Q: What does ML-r2SCAN+rVV10 with HSE06 band edges give for BaB2Se6(001)/CaF2(110), lattice match 2?
A: The valence offset (film less substrate) is 3.60 eV.

Task: estimate the ML-r2SCAN+rVV10 with HSE06 band edges result for Dy2O3(110)/tetragonal BaTiO3(110) (remark: 4f levels left out).
Answer: valence offset (film less substrate) -0.09 eV

Task: estimate the ML-r2SCAN+rVV10 with HSE06 band edges result for SrSiO3(10-1)/Ca2GeO4(101).
Answer: valence offset (film less substrate) -0.75 eV

Task: estimate the ML-r2SCAN+rVV10 with HSE06 band edges result for AgCl(110)/Li2S(110).
Answer: valence offset (film less substrate) -0.01 eV